crystal, space group, functional, α_direct at λ = 589 nm [per μm]
BaLi2SiS4, I222, ML-r2SCAN shifted to the HSE06 gap, 0.0